ML estimates for possibly hypothetical materials (not simulated directly).

According to ML-HSE, Pb2FeNbO6 [R3] has a birefringence of 0.083. At the ML-r2SCAN, of the electrons alone, at long wavelengths level, Be2B2O5 [Ima2] shows a birefringence of 0.077. According to ML-r²SCAN, Ca2Lu2Si2O9 [P21/c] has a birefringence of 0.027. According to ML-HSE, SrGa2O4 [P63] has a birefringence of 0.015. According to ML-HSE, Cs2ZnTiS4 [Fddd] has a birefringence of 0.260. At the ML-HSE level, HfCr2O8 [P-3m1] shows a birefringence of 0.103. According to ML-r2SCAN and r2SCAN+rVV10, CuBeGaSeS2 [Cc] has a birefringence of 0.056. At the ML-r²SCAN level, LiYSe2 [R-3m] shows a birefringence of 0.221. According to ML-r2SCAN+U and HSE06, ScAlInMoO8 [P-1] has a birefringence of 0.300. According to ML-r2SCAN, of the electrons alone, at long wavelengths, Ca4BeO5 [I4] has a birefringence of 0.005. According to ML-HSE, C13H15N3O2S [P21/m] has a birefringence of 0.318. According to ML-HSE06, of the electrons alone, at long wavelengths, ZrW3O8 [Pc] has a birefringence of 0.302.